Surrogate-model predictions for materials that may not exist.

Calculations on Cd4Cl2Fr7H14K (space group C2) with ML-r²SCAN yield an electron band mass of 0.6 m0.

With ML-r²SCAN, we obtain for MoNa2Nd4O12Pa (space group P21/c) an electron band mass of 8 m0.

Calculations on In4Se5Zn (space group P-3m1) with ML-r²SCAN yield an electron band mass of 0.17 m0.

With ML-r²SCAN, we obtain for InO6ScTe (space group P-31c) an electron band mass of 0.4 m0.

Calculations on Pt2S3Se (space group P-1) with ML-r2SCAN+rVV10 yield an electron band mass of 0.5 m0.

Calculations on Bi2Ni2O5 (space group P-1) with ML-r²SCAN yield an electron band mass of 1.1 m0.

With ML-r2SCAN+rVV10, we obtain for Tl3La2BiSe6 (space group C2/m) an electron band mass of 0.3 m0.

Calculations on KScCr2O8 (space group I-4m2) with ML-r²SCAN yield an electron band mass of 1.3 m0.

Calculations on double perovskite Ba2LuNbO6 with ML-r²SCAN yield an electron band mass of 0.8 m0.

Calculations on In5S12Y3 (space group P31c) with ML-r2SCAN, without spin-orbit coupling, over all directions yield an electron band mass of 0.3 m0.

With ML-r²SCAN, we obtain for Na2CaMgAs2 (space group Pmc21) an electron band mass of 0.18 m0.

With ML-HSE06 with spin-orbit coupling where it matters, over all directions, we obtain for H3KO8Se2 (space group P21/c) an electron band mass of 0.7 m0.

With ML-r2SCAN+rVV10, we obtain for AlBr4Tl (space group Pnma) an electron band mass of 1.1 m0.

With ML-r2SCAN+rVV10, we obtain for ZrAl6Sb2Te7S2 (space group P-4m2) an electron band mass of 0.5 m0.

With ML-r2SCAN+rVV10, we obtain for Sr2SbI (space group R-3m) an electron band mass of 0.4 m0.

With ML-r2SCAN+U, we obtain for SrCrF5 (space group P212121) an electron band mass of 11 m0.

Calculations on AlO6VW (space group P-31c) with ML-r²SCAN yield an electron band mass of 3 m0.

Calculations on Cl8Cs5FSe2 (space group Pm-3m) with ML-r2SCAN+rVV10 yield an electron band mass of 1.3 m0.

With ML-r2SCAN+rVV10, we obtain for GeMg18S13Se6 (space group P1) an electron band mass of 0.8 m0.

Calculations on Ag3HfTe4Tl (space group P-43m) with ML-r2SCAN+rVV10 yield an electron band mass of 0.8 m0.

With ML-r2SCAN+rVV10, we obtain for GeSe4Tl4 (space group C2/c) an electron band mass of 0.5 m0.

With ML-r²SCAN, we obtain for Al5BiSi2Te5Zn (space group C2/c) an electron band mass of 0.5 m0.

Calculations on C17H20N2O (space group P1) with ML-r2SCAN+rVV10 yield an electron band mass of 6 m0.

With ML-r²SCAN, we obtain for Ba2Ca3Si3Sr (space group F-43m) an electron band mass of 0.4 m0.